Estimates for ideal, clean interfaces

When Cu3Au(111) on TiN(001) (rock salt structure) is calculated with ML-predicted r2SCAN+rVV10 (remark: this method has passed no lab check, and failed one on pairs that react), the interface separation energy is 1.78 J/m2.

We ran ML-predicted r2SCAN+rVV10 on Ni (111)/Ta2N (0001) and found that its work of separation per unit area is 5.55 J/m2.

We ran ML-predicted r2SCAN+rVV10 on Pmmn Cu3Sn(001) on C2/m Nb2Se(001) and found that its work of separation per unit area is 1.15 J/m2.

When Ta2Si (101)/SrZn2P2 (10-11) is calculated with ML-predicted r2SCAN+rVV10 (remark: this method failed a lab check: work of separation), the work of separation per unit area is 1.88 J/m2.

When YCu5 (10-10)/IrO2 (110) is calculated with ML-predicted r2SCAN+rVV10, the work of separation per unit area is 4.45 J/m2.

When Nb3Pt (111)/LuMg (100) is calculated with ML-predicted r2SCAN+rVV10, the work of separation per unit area is 3.75 J/m2.

We ran ML-predicted r2SCAN+rVV10 on Fd-3m Si(111) on F-43m GaN(100) and found that its work of separation per unit area is 4.19 J/m2.

When NiAl(110) on AlF3(10−10) (rhombohedral trifluoride structure) is calculated with ML-predicted r2SCAN+rVV10 (remark: this method failed a lab check: a work of adhesion's change between two substrates), the interface separation energy is 0.26 J/m2.

When Mg (10-10)/Pt2Ge3 (100) is calculated with ML-predicted r2SCAN+rVV10, the work of separation per unit area is 2.4 J/m2.

We ran ML-predicted r2SCAN+rVV10 on P42/mnm CoF2(100) on F-43m GaP(110) and found that its work of separation per unit area is 0.71 J/m2.

We ran ML-predicted r2SCAN+rVV10 on SrCaGe (001)/CaSe (100) and found that its work of separation per unit area is 0.62 J/m2.

We ran ML-predicted r2SCAN+rVV10 on HfSi2 (010)/PtGe2 (010) and found that its work of separation per unit area is 2.75 J/m2.

When PtGe2 (101)/InAs (110) is calculated with ML-predicted r2SCAN+rVV10 (remark: this method failed a lab check: work of separation), the work of separation per unit area is 1.24 J/m2.

When ThIr5 (0001)/Ta3B2 (111) is calculated with ML-predicted r2SCAN+rVV10, the work of separation per unit area is 6 J/m2.

When Cu (100)/YPt3 (100) is calculated with ML-predicted r2SCAN+rVV10, the work of separation per unit area is 3.93 J/m2.

When CaIn2P2 (0001)/Ba2ZnN2 (101) is calculated with ML-predicted r2SCAN+rVV10, the work of separation per unit area is 1.02 J/m2.

We ran ML-predicted r2SCAN+rVV10 on P63/mmc MoTe2(0001) on Pnma Sr2Ge(001) and found that its work of separation per unit area is 0.65 J/m2.

We ran ML-predicted r2SCAN+rVV10 on PtCoO2 (0001)/tetragonal MoO2 (100) and found that its work of separation per unit area is 3.42 J/m2.

We ran ML-predicted r2SCAN+rVV10 on Ti5Te4 (110)/bcc W (110) and found that its work of separation per unit area is 2.38 J/m2.

When Pd7Se4 (100)/RbCl (100) is calculated with ML-predicted r2SCAN+rVV10 (remark: this method failed a lab check: work of separation), the work of separation per unit area is 0.5 J/m2.

When Na (110)/BeAl2O4 (100) is calculated with ML-predicted r2SCAN+rVV10 (remark: this method failed a lab check: a work of adhesion's change between two substrates), the interface separation energy is 1.24 J/m2.

We ran ML-predicted r2SCAN+rVV10 on P63/mmc TiSe(10-10) on R3m NiS(10-11) and found that its work of separation per unit area is 1.39 J/m2.

We ran ML-predicted r2SCAN+rVV10 on P-31c Ti6O(0001) on P4/mmm CoPt(101) and found that its work of separation per unit area is 5.3 J/m2.

We ran ML-predicted r2SCAN+rVV10 on LaCuO3 (11-20)/Pd4Se (100) and found that its work of separation per unit area is 2 J/m2.